ML estimates for materials that may not exist (not simulated directly).

[ML-r²SCAN] yttrium(III) fluoride (YF₃) (P6₃/mmc, no. 194), (0001) surface: E_surf = 0.6 J m-2
[ML-r2SCANh] Na₂GeS₃ (Cmc2₁, no. 36): heat of formation = -1.0 eV/atom
[ML-r²SCAN] Cu₂ScAlO₄ (P3̄m1, no. 164): electron band mass = 0.8 m_e
[ML-r2SCAN+rVV10 with HSE06 band edges] F-43m TiCoSb(110) on P212121 BeO2H2(011): valence band lineup (film measured from the substrate) = 4.5 eV